Surrogate-model predictions

[surrogate DFT-HSE06] HfZrO4 (space group Pc), interstitial Hf next to interstitial O, an ordered alloy: E_b for n-type limit, E_F = E_c (isolated defects minus complex) = 0.28 eV
[ML-predicted DFT-HSE06] beta-gallia, S-for-O substitution next to a La-for-Ga substitution: E_b for neutral pair from neutral constituents (isolated defects minus complex) = -0.24 eV
[ML-predicted DFT-HSE06] m-hafnium dioxide, Cu interstitial next to a Se-for-O substitution: E_b for (Se_{O}-Cu_{i})^•••• formed from Se_{O}^•• + Cu_{i}^•• (isolated defects minus complex) = -0.52 eV
[surrogate DFT-HSE06] h-boron nitride, Si-for-N substitution next to a Hf-for-B substitution: E_b for (Hf_{B}-Si_{N})^• formed from Hf_{B}^• + Si_{N}^× (isolated defects minus complex) = 1.09 eV